Estimates from a network trained on simulations (not first-principles results):

compound; space group; theory; long-wavelength Δn
In2Lu4YLiBaO12; Pm; ML-r2SCAN shifted to the HSE06 gap; 0.0258